| Formula | Space group | Theory | Remark | Highest Γ-point phonon frequency [cm⁻¹] |
|---|---|---|---|---|
| Zn8Te7Se | F-43m | ML-r2SCAN+rVV10 | without LO-TO splitting | 203 |